At the ML-r²SCAN with HSE06 band edges level, TiPt3 on H-terminated diamond(110) (remark: this method failed a lab check) shows an n-type Schottky barrier of 4.9 eV.

At the ML-DFT-r2SCAN level, Al and Pt on each other's sites in Pt2Al3 (Fdd2) (charge: 0) shows an E_f (close antisite pair) of 2.2 eV.

According to ML-r²SCAN+rVV10 with HSE06 band edges, O on Cl's site in C11H6Cl2FN (P-4) (remark: further charges may be stable) has a trap level Et − Ev (1−/0) of 2.3 eV.

According to ML-r²SCAN+rVV10, a neutral Te vacancy in SrNdScTe4 (P-421m) (Te-rich) has a formation enthalpy of 3.2 eV.

At the ML-r²SCAN+rVV10 level, body-centered cubic Li (100) on an orthorhombic SrSnO3 (001) substrate (remark: this method failed a lab check) shows an interfacial work of separation of 2.7 J m⁻².

At the ML-r²SCAN+rVV10 level, ML PbI2 contacted by Pt (110) shows a work per unit area to rigidly separate the interface of 1.4 J m⁻².

According to ML-r²SCAN+rVV10, GaZn3NaS5 (P2_13, cubic) (temperature: 300) has an average lattice thermal conductivity κL at 300 K without isotope scattering (Boltzmann transport equation, r2SCAN) of 4 W/mK.

At the ML-r²SCAN+rVV10 with HSE06 band edges level, N on Te's site in AgInTeSe (Cc) (in the growth that favours it most) (remark: further charges may be stable) shows a defect formation energy E^f for a mid-gap Fermi level of 3.4 eV.

At the ML-r²SCAN+rVV10 level, SrCa2Tm6GeS13 (Ibca) shows a B0 of 68 GPa.

According to ML-DFT-r2SCAN, RhCa6Sr2 (Fm-3m, cubic) has a formation energy from the elements of -0.1 eV per atom.

At the ML-r²SCAN with hybrid band edges level, amorphous Be0.6Pr0.4O1.2 on 4H-SiC (remark: a learned potential made the glass; this method failed a lab check; 4f levels left out) shows an electron barrier height of 0.8 eV.

According to ML-DFT-HSE06, a native As interstitial in Ga2In9AlAs12 (I4_1/amd, tetragonal) (remark: further charges may be stable) has a trap level Et − Ev (0/1+) of 0.5 eV.